Properties predicted by machine learning for known or invented materials (not simulated directly):

| formula | space group | theory | D_calc [g/cm3] |
|---|---|---|---|
| tetragonal TiVZr6 | P4/mmm | ML-r2SCAN | 6.26 |
| monoclinic Ca4Cu5Ge3 | Cm | ML-r2SCAN | 5.05 |
| rhombohedral Cu2PtSn | R-3m | ML-r2SCAN | 12.1 |
| orthorhombic La2FeRh2 | Immm | ML-r2SCAN | 8.42 |